Output of a DFT surrogate for known or invented materials (not simulated directly):

According to ML-r2SCAN+rVV10, the (11-20) surface of CaAlSbSe (R3m) has an IP of 4.65 eV.

According to ML-DFT-r2SCAN, orthorhombic AsMnO$_{3}$(1 1 2) surface (Pnma, orthorhombic) has an IP of 5.42 eV.

According to ML-DFT-r2SCAN, the (101) surface of Na2BiNbO6 (P21/c) has an IP of 5.49 eV.

According to ML-DFT-r2SCAN, a (1 0 0)-oriented surface of orthorhombic Y$_{2}$Te$_{3}$ (yttrium sesquitelluride) (Fddd, orthorhombic) has an IP of 5.18 eV.

According to ML-DFT-PBEsol, a (0 1 0)-oriented surface of orthorhombic GaNbO$_{4}$ (gallium niobate) (Cmmm, orthorhombic) has an IP of 7.37 eV.

According to ML-DFT-r2SCAN, tetragonal ZrCa$_{2}$O$_{4}$(1 1 2) surface (P4$_{2}$/ncm, tetragonal) has an IP of 5.17 eV.

At the ML-DFT-r2SCAN level, triclinic NaLaSe$_{2}$O$_{8}$(1 0 0) surface (P$\bar{1}$, triclinic) shows an IP of 7.87 eV.

According to ML-DFT-r2SCAN, rhombohedral CdCa$_{2}$SrO$_{4}$(01$\bar{1}$8) surface (R$\bar{3}$m, rhombohedral) has an IP of 4.23 eV.

At the ML-DFT-r2SCAN level, tetragonal Sn$_{2}$NiFeNb$_{2}$(1 1 0) surface (I$\bar{4}$2d, tetragonal) shows an IP of 4.43 eV.

At the ML-r2SCAN+rVV10 level, the (11-20) surface of Ga2S3 (P63cm) shows an IP of 6.41 eV.

According to ML-DFT-r2SCAN, orthorhombic NbTmCa$_{2}$O$_{6}$(0 1 0) surface (Imm2, orthorhombic) (remark: 4f levels left out) has an IP of 6.42 eV.

At the ML-DFT-r2SCAN level, orthorhombic MgLiCsCl$_{4}$(1 0 1) surface (Imma, orthorhombic) shows an IP of 6.50 eV.

At the ML-DFT-r2SCAN level, monoclinic Cr$_{4}$ZnO$_{7}$(1 1 1) surface (C2/c, monoclinic) shows an IP of 4.68 eV.

According to ML-r2SCAN+rVV10, orthorhombic GaMgSbS(0 1 0) surface (Pmn2$_{1}$, orthorhombic) has an IP of 4.62 eV.

According to ML-DFT-r2SCAN, tetragonal Mg$_{2}$SiTe$_{4}$(1 0 3) surface (I$\bar{4}$2m, tetragonal) has an IP of 5.64 eV.

At the ML-DFT-r2SCAN level, tetragonal SnGeO$_{4}$(0 0 1) surface (I$\bar{4}$m2, tetragonal) shows an IP of 7.66 eV.

According to ML-DFT-r2SCAN, trigonal Hf$_{2}$NaN$_{3}$(0001) surface (P$\bar{3}$m1, trigonal) has an IP of 1.43 eV.

According to ML-r2SCAN+rVV10, trigonal TiGaAsO$_{6}$(30$\bar{3}$1) surface (P$\bar{3}$1c, trigonal) has an IP of 7.82 eV.

According to ML-DFT-PBEsol, monoclinic CuH$_{2}$Se$_{2}$O$_{8}$(1 0 2) surface (P2$_{1}$/c, monoclinic) has an IP of 8.02 eV.

At the ML-DFT-r2SCAN level, monoclinic Ti$_{5}$Sr$_{4}$Ge$_{4}$O$_{22}$(1 1 $\bar{1}$) surface (C2/m, monoclinic) shows an IP of 6.43 eV.

According to ML-DFT-r2SCAN, tetragonal MnNaTeF(1 0 2) surface (P4/nmm, tetragonal) has an IP of 4.17 eV.

At the ML-DFT-r2SCAN level, orthorhombic RbSb$_{3}$Mo$_{2}$O$_{14}$(0 1 0) surface (Imm2, orthorhombic) shows an IP of 7.29 eV.

At the ML-r2SCAN+rVV10 level, hexagonal Si$_{2}$H$_{2}$Se$_{3}$(10$\bar{1}$1) surface (P6$_{1}$, hexagonal) shows an IP of 6.04 eV.

At the ML-r2SCAN+D4 level, monoclinic LaSbO$_{3}$(1 0 0) surface (P2$_{1}$/c, monoclinic) shows an IP of 5.41 eV.